Surrogate-model predictions

| crystal | space group | system | functional | result |
|---|---|---|---|---|
| 4H-carborundum | P6₃mc | vacancy-assisted diffusion of substitutional vanadium on carbon sites, charge state -2 | ML-DFT-r2SCAN | migration barrier 4.03 eV |
| BAs | F-43m | interstitial Pt in the 0 charge state, zinc-blende | estimated r2SCAN | migration barrier 1.15 eV |
| β-Si3N4 | - | mobile interstitial C in charge state 0 | estimated HSE06 | activation energy for migration 1.14 eV |
| GeO2 | P3121 | W atom at an interstitial site, q = +6, α-quartz | estimated r2SCAN | rate-limiting migration barrier 1.65 eV |
| wurtzite GaN | - | W substituting Ga and migrating via a Ga vacancy in the -3 charge state | surrogate r2SCAN | migration barrier 2.51 eV |